Rough figures, taken from calculations and perturbed at random.

According to approximate r2SCAN, the diffusion barrier in the (0 0 1) plane (upper limit) for Ag migration by the interstitial mechanism in InGaZnO4 (P2/m, ordered crystalline, charge +2, unpaired electrons: 1) (remark: In r2SCAN a form with the displaced host atom further from the guest, or the host further rearranged, lies up to 0.2 eV below the lowest compact form) equals 0.68 eV.
With the approximate r2SCAN functional, the upper bound on the 3D migration barrier for Sn migration by the interstitial mechanism in ZrSiO4 (I41/amd, zircon-type, charge 0) works out to 2.1 eV.
Approximate r2SCAN predicts the upper bound on the 3D migration barrier for Mg diffusing interstitially in ZnO (+2 charge state) to be about 1.3 eV.
Approximate r2SCAN puts the diffusion barrier in the (0 0 1) plane (upper limit) for Ti migration by the interstitial mechanism in InGaZnO4 (P2/m, ordered crystalline, charge +4) (remark: In r2SCAN a form with the displaced host atom further from the guest, or the host further rearranged, lies up to 0.9 eV below the lowest compact form) at about 2.40 eV.
For Hf diffusing interstitially in ordered crystalline InGaZnO<sub>4</sub> (P2/m, +4 charge state) (remark: In r2SCAN a form with the displaced host atom further from the guest, or the host further rearranged, lies up to 0.9 eV below the lowest compact form), the upper bound on the 3D migration barrier expected from approximate r2SCAN is 2.61 eV.
Estimated upper bound on the 3D migration barrier for N diffusing interstitially in orthorhombic NiSi (Pnma) (approximate r2SCAN): 1.33 eV.
The approximate r2SCAN upper bound on the 3D migration barrier for Mn diffusing interstitially in zircon-type ZrSiO<sub>4</sub> (I4<sub>1</sub>/amd, neutral, unpaired electrons: 3) is 2.8 eV.
According to approximate r2SCAN, the upper bound on the 3D migration barrier for Ge migration by the interstitial mechanism in SiC (P63mc, 4H, charge +2) equals about 2.6 eV.
In the approximate r2SCAN description of W diffusing interstitially in corundum Al<sub>2</sub>O<sub>3</sub> (R-3c, +2 charge state, unpaired electrons: 2) (remark: 1 of the search's elastic bands or relaxations gave no result, which could hide a lower path), the upper bound on the 3D migration barrier is about 3.9 eV.
